According to ML-r2SCAN+rVV10 and r2SCAN, Ca3Sb2 (space group P-3m1) has a polaron-renormalised hole mass of 0.43 m_0.
At the ML-r2SCAN+rVV10 and r2SCAN level, BeCdTeSe (space group Cc) shows a polaron-renormalised hole mass of 0.40 m_0.
According to ML-r2SCAN, WO2Br2 (space group Pnma) has a polaron-renormalised hole mass of 2.36 m_0.
At the ML-r2SCAN+rVV10 and r2SCAN level, Mg<sub>2</sub>SO<sub>4</sub> (space group P2/c) shows a polaron-renormalised hole mass of 10.7 m_0.